Calculated results with some random noise added

At the approximate DFT-HSE06 level, C on Si's site next to Ge on Si's site in diamond cubic Si (Fd-3m) shows a binding energy E_b (positive means attraction) for Fermi energy at mid-gap of -0.03 eV.
At the approximate DFT-HSE06 level, an oxygen–lanthanum divacancy (v_O–v_La) in rhombohedral LaAlO3 (No. 167) shows a binding energy E_b (positive means attraction) for neutral pair from neutral constituents of 6.59 eV.
According to approximate DFT-HSE06, La on Al's site next to La on Al's site in α-Al2O3 (R-3c) has a binding energy E_b (positive means attraction) for La_Al^× + La_Al^× + e⁻ ⇌ (La_Al–La_Al)′ of -0.03 eV.
At the approximate DFT-HSE06 level, the hydrogen–vacancy complex (H_i–v_O) in InGaZnO4 (No. 10) (ordered alloy phase) shows a binding energy E_b (positive means attraction) for neutral pair from neutral constituents of 0.88 eV.
According to approximate DFT-HSE06, the vacancy–nitrogen complex (v_O–N_O) in hexagonal La2O3 (No. 164) (remark: a level of N_O–v_O may be missing) has a binding energy E_b (positive means attraction) for Fermi energy at the conduction band edge of -0.2 eV.
According to approximate DFT-HSE06, Mg on C's site next to S on C's site in C (Fd-3m) has a binding energy E_b (positive means attraction) for Mg_C′′ + S_C^× ⇌ (Mg_C–S_C)′′ of 1.45 eV.
According to approximate DFT-HSE06, the silicon–fluorine complex (Si_Hf–F_O) in ferroelectric orthorhombic HfO2 (remark: some electrons of F_O–Si_Hf(-5) may be the host's own; F_O–Si_Hf(-5) may not be converged; the host may rearrange around F_O–Si_Hf(-5)) has a binding energy E_b (positive means attraction) for F_O′ + Si_Hf′′ + 2 e⁻ ⇌ (F_O–Si_Hf)′′′′′ of 1.54 eV.
According to approximate DFT-HSE06, the tungsten–lanthanum complex (W_Hf–La_Zr) in ordered Hf0.5Zr0.5O2 (No. 7) (ordered alloy phase) has a binding energy E_b (positive means attraction) for La_Zr^× + W_Hf^•• ⇌ (La_Zr–W_Hf)^•• of 0.16 eV.
At the approximate DFT-HSE06 level, the vacancy–gallium complex (v_O–Ga_Zr) in monoclinic ZrO2 (No. 14) shows a binding energy E_b (positive means attraction) for neutral pair from neutral constituents of 3.9 eV.
According to approximate DFT-HSE06, the beryllium–boron complex (Be_Ga–B_Ga) in alpha-GaN has a binding energy E_b (positive means attraction) for B_Ga^× + Be_Ga′ ⇌ (B_Ga–Be_Ga)′ of -0.17 eV.
According to approximate DFT-HSE06, O on P's site next to a vacancy of In in zinc-blende InP (F-43m) (remark: O_P–v_In can rearrange into a lower defect; v_In can rearrange into a lower defect) has a binding energy E_b (positive means attraction) for O_P^• + v_In′′′ ⇌ (O_P–v_In)′′ of 2.61 eV.
At the approximate DFT-HSE06 level, the titanium–aluminum complex (Ti_Hf–Al_Si) in hafnon (HfSiO4) shows a binding energy E_b (positive means attraction) for Al_Si^• + Ti_Hf^× ⇌ (Al_Si–Ti_Hf)^• of 0.19 eV.